Machine-learning estimates for real and hypothetical materials (not calculations).

- MgEr on Si(110), with segregated Al: ML-r2SCAN with HSE06 band edges (remark: this method failed a lab check; 4f levels left out) n-type Schottky barrier height 0.43 eV
- YCu5 on InAlAs2(001): ML-r2SCAN with HSE06 band edges (remark: this method failed a lab check) n-type Schottky barrier height 0.29 eV
- ErSi in contact with ZnO (0001̄): ML-r2SCAN with HSE06 band edges (remark: this method failed a lab check; 4f levels left out) n-type Schottky barrier height -0.08 eV
- ErPt₂ in contact with AlGaN₂ (0001): ML-r2SCAN with HSE06 band edges (remark: this method failed a lab check; 4f levels left out) n-type Schottky barrier height 1.94 eV
- HfZn₂ in contact with AlN (101̄0): ML-r2SCAN with HSE06 band edges (remark: this method failed a lab check) n-type Schottky barrier height 2.54 eV
- TiSi₂ in contact with ZnO (0001): ML-r2SCAN with HSE06 band edges (remark: this method failed a lab check) n-type Schottky barrier height -0.79 eV
- LaC2 on O-terminated diamond(111): ML-r2SCAN with HSE06 band edges (remark: this method failed a lab check) n-type Schottky barrier height 3.78 eV
- LaSe in contact with O-terminated diamond (111): ML-r2SCAN with HSE06 band edges (remark: this method failed a lab check) n-type Schottky barrier height 4.01 eV
- PtGe in contact with N-terminated diamond (100): ML-r2SCAN with HSE06 band edges (remark: this method failed a lab check) n-type Schottky barrier height 3.27 eV
- TiRe in contact with AlN (0001): ML-r2SCAN with HSE06 band edges (remark: this method failed a lab check) n-type Schottky barrier height 2.31 eV
- Sn in contact with GaN (101̄0): ML-r2SCAN with HSE06 band edges (remark: this method failed a lab check) n-type Schottky barrier height 0.94 eV
- ScCu in contact with AlGaN₂ (0001̄): ML-r2SCAN with HSE06 band edges (remark: this method failed a lab check) n-type Schottky barrier height 1.20 eV
- ErGa₃ in contact with 6H-SiC (0001̄): ML-r2SCAN with HSE06 band edges (remark: this method failed a lab check; 4f levels left out) n-type Schottky barrier height 2.06 eV
- YTe in contact with GaN (101̄0): ML-r2SCAN with HSE06 band edges (remark: this method failed a lab check) n-type Schottky barrier height 0.70 eV
- VNi₂Ga in contact with Si (110): ML-r2SCAN with HSE06 band edges (remark: this method failed a lab check) n-type Schottky barrier height 0.45 eV
- PtSn in contact with Si (100): ML-r2SCAN with HSE06 band edges (remark: this method failed a lab check) n-type Schottky barrier height 0.70 eV